| Crystal | Functional | Remark | Result |
|---|---|---|---|
| KNbO3/SrZrO3 on SrTiO3(001) | an ML model of a dielectric-dependent hybrid+SOC | this method failed a lab check | hole barrier from KNbO₃ into SrZrO₃ 0.3 eV |
| β-AlGaO₃/β-Ga₂O₃ heterojunction on a (2̄01) β-Al₁.₅Ga₀.₅O₃ substrate | an ML model of a dielectric-dependent hybrid+SOC | this method failed a lab check | hole barrier from β-AlGaO₃ into β-Ga₂O₃ -0.2 eV |
| β-AlGaO₃/β-(AlₓGa₁₋ₓ)₂O₃ (x = 0.75) heterojunction on a (001) β-Al₀.₅Ga₁.₅O₃ substrate | an ML model of a dielectric-dependent hybrid+SOC | this method failed a lab check | hole barrier from β-AlGaO₃ into β-Al₁.₅Ga₀.₅O₃ 0.2 eV |
| β-(AlₓGa₁₋ₓ)₂O₃ (x = 0.75)/β-(AlₓGa₁₋ₓ)₂O₃ (x = 0.375) heterojunction on a (010) β-Al₀.₅Ga₁.₅O₃ substrate | an ML model of a dielectric-dependent hybrid+SOC | this method failed a lab check | hole barrier from β-Al₁.₅Ga₀.₅O₃ into β-Al₀.₇₅Ga₁.₂₅O₃ -0.2 eV |
| NaTaₓNb₁₋ₓO₃ (x = 0.5)/SrₓPb₁₋ₓHfO₃ (x = 0.5) heterojunction on a (001) SrTiO₃ substrate | an ML model of a dielectric-dependent hybrid+SOC | this method failed a lab check | hole barrier from NaTa₀.₅Nb₀.₅O₃ into Sr₀.₅Pb₀.₅HfO₃ -1.1 eV |
| β-AlGaO₃/β-Ga₂O₃ heterojunction on a (010) β-Al₀.₂₅In₀.₅Ga₁.₂₅O₃ substrate | an ML model of a dielectric-dependent hybrid+SOC | this method failed a lab check | hole barrier from β-AlGaO₃ into β-Ga₂O₃ 0.0 eV |
| β-In0.5Ga1.5O3/β-Al0.75Ga1.25O3 on β-AlGaO3(−201) | an ML model of a dielectric-dependent hybrid+SOC | this method failed a lab check | hole barrier from β-In₀.₅Ga₁.₅O₃ into β-Al₀.₇₅Ga₁.₂₅O₃ 0.5 eV |
| β-Ga₂O₃/β-Al₀.₂₅In₀.₅Ga₁.₂₅O₃ heterojunction on a (001) β-AlIn₀.₂₅Ga₀.₇₅O₃ substrate | an ML model of a dielectric-dependent hybrid+SOC | this method failed a lab check | hole barrier from β-Ga₂O₃ into β-Al₀.₂₅In₀.₅Ga₁.₂₅O₃ -0.2 eV |
| β-Ga₂O₃/β-AlGaO₃ heterojunction on a (001) β-Ga₂O₃ substrate | an ML model of a dielectric-dependent hybrid+SOC | this method failed a lab check | hole barrier from β-Ga₂O₃ into β-AlGaO₃ 0.1 eV |
| LaInO3/BaZr0.5Sn0.5O3 on NdScO3(001) | an ML model of a dielectric-dependent hybrid+SOC | this method failed a lab check | hole barrier from LaInO₃ into BaZr₀.₅Sn₀.₅O₃ 0.8 eV |
| BaSn0.25Ti0.75O3/SrSnO3 on Ba0.5Sr0.5TiO3(001) | an ML model of a dielectric-dependent hybrid+SOC | this method failed a lab check | hole barrier from BaSn₀.₂₅Ti₀.₇₅O₃ into SrSnO₃ 0.7 eV |
| SrHfO₃/SrₓPb₁₋ₓTiO₃ (x = 0.5) heterojunction on a (001) NdScO₃ substrate | an ML model of a dielectric-dependent hybrid+SOC | this method failed a lab check | hole barrier from SrHfO₃ into Sr₀.₅Pb₀.₅TiO₃ -1.5 eV |
| CaHfO3/SrSnO3 on LaInO3(001) | an ML model of a dielectric-dependent hybrid+SOC | this method failed a lab check | hole barrier from CaHfO₃ into SrSnO₃ 0.2 eV |
| β-(AlₓGa₁₋ₓ)₂O₃ (x = 0.625)/β-Al₀.₇₅In₀.₅Ga₀.₇₅O₃ heterojunction on a (2̄01) β-Ga₂O₃ substrate | an ML model of a dielectric-dependent hybrid+SOC | this method failed a lab check | hole barrier from β-Al₁.₂₅Ga₀.₇₅O₃ into β-Al₀.₇₅In₀.₅Ga₀.₇₅O₃ -0.6 eV |
| CaZrO3/YLuO3 on BaTi0.25Ge0.75O3(001) | an ML model of a dielectric-dependent hybrid+SOC | this method failed a lab check | hole barrier from CaZrO₃ into YLuO₃ -1.0 eV |
| AgNbO₃/KTaₓNb₁₋ₓO₃ (x = 0.25) heterojunction on a (001) SrZr₀.₂₅Hf₀.₇₅O₃ substrate | an ML model of a dielectric-dependent hybrid+SOC | this method failed a lab check | hole barrier from AgNbO₃ into KTa₀.₂₅Nb₀.₇₅O₃ 0.5 eV |